Output of a DFT surrogate for materials that may not exist:

[ML-DFT-r2SCAN] cubic MnCu6As (Fm-3m, #225): bulk modulus K = 135 GPa
[ML-DFT-r2SCAN] LiIrV2 (Fm-3m): ρ(300 K) = 39.5 μΩ·cm
[ML-r²SCAN+rVV10 with HSE06 band edges] Pt(001) on YF3(001) (β-YF3 structure): ΦBn = 5.38 eV
[ML-RPBE] tetragonal Pt3Ge5(001) surface (P4/mmm, #123): E_ads(H) from RPBE = 0.12 eV
[ML-r²SCAN+rVV10] tetragonal Cr3Sn2(110) surface (I4/mmm, #139): workfunction = 4.43 eV
[ML-DFT-HSE06] K5BiH2 (P-1): estimated electronic band gap = 1.17 eV
[ML-DFT-r2SCAN] Zr2Be2Al9ZnSn3 (P1): bulk modulus K = 87 GPa
[ML-DFT-r2SCAN] Li3Fe4O12 (P1): electron band mass = 5.7 m_e